Output of a DFT surrogate (not first-principles results):

Formula & Symmetry & Functional & Imaginary dielectric function ε$_{2}$ (interband only) at 3 eV \\
\hline
MoMnGaC & P$\bar{6}$m2, hexagonal & ML-r2SCAN & 16.9 \\